Surrogate-model predictions

beta-Si3N4 (P63/m), C on N's site next to Sc on Si's site; estimated hybrid DFT (HSE06) (remark: shallow levels aren't counted); ε(+2/+1) − E_v 0.36 eV
ZrHfO4 (Pc), complex formed by Sc incorporated on the Hf sublattice and Y incorporated on the Hf sublattice, chemically ordered alloy; surrogate hybrid DFT (HSE06); E_bind for Sc_Hf^{•} + Y_Hf^{×} → (Sc_Hf-Y_Hf)^{•} (energy cost of separating the pair) 0.96 eV
HfO2 (P21/c), Fe interstitial migration, monoclinic, q = +1; estimated DFT (r2SCAN); migration barrier 2.9 eV
α-quartz SiO2, complex formed by Re incorporated on the Si sublattice and the K interstitial; ML-estimated hybrid DFT (HSE06); E_bind for neutral defects (energy cost of separating the pair) 2.99 eV
beta-Ga2O3, complex formed by Zn incorporated on the Ga sublattice and the Co interstitial; ML-hybrid DFT (HSE06) (remark: shallow levels aren't counted); ε(+1/0) − E_v 3.05 eV
C (Fd-3m), complex formed by a monovacancy and the Cl interstitial; ML-estimated hybrid DFT (HSE06); E_bind for V_C′ + Cl_i^{•} → (V_C-Cl_i)^{×} (energy cost of separating the pair) 7.7 eV
wurtzite ZnO, complex formed by As incorporated on the O sublattice and a vacancy on the O sublattice; ML-predicted hybrid DFT (HSE06); E_bind for As_O^{×} + V_O^{••} → (As_O-V_O)^{••} (energy cost of separating the pair) 0.6 eV
wurtzite BeO, complex formed by Cl incorporated on the O sublattice and Si incorporated on the Be sublattice; ML-hybrid DFT (HSE06); E_bind for Cl_O′ + Si_Be′′ → (Cl_O-Si_Be)′′′ (energy cost of separating the pair) 2.78 eV